Properties predicted by machine learning for materials that may not exist (not first-principles results):

When the W_Zn + Zn_W antisite pair in wurtzite-derived Zn₃WN₄ (charge: 0) is calculated with ML-r²SCAN, the swap energy ΔE_swap for two nearby atoms is 5.2 eV.

We ran ML-r²SCAN on Y and Zn on each other's sites in YZnAsO in P4/nmm (charge: 0) and found that its swap energy ΔE_swap for two nearby atoms is 5.0 eV.

We ran ML-r²SCAN on Au and Sr on each other's sites in SrAu2P4 in Fddd (charge: 0) and found that its swap energy ΔE_swap for two nearby atoms is 3.2 eV.

When the P_Ag + Ag_P antisite pair in orthorhombic Ag₂AuPSe₄ in Pmn2₁ (charge: 0) is calculated with ML-r2SCAN+rVV10, the swap energy ΔE_swap for two nearby atoms is 1.9 eV.